Rough figures, taken from calculations and perturbed at random

We ran approximate HSE06 hybrid DFT on Ge migration by the interstitial mechanism in BN (F-43m) (zinc-blende, charge +2) and found that its Em (3D) is 5.11 eV. We ran approximate r2SCAN meta-GGA on migration of the Pt interstitial in Sc2O3 (scandium oxide) (Ia-3, cubic) (bixbyite, q=0) and found that its Em (3D) is 1.61 eV.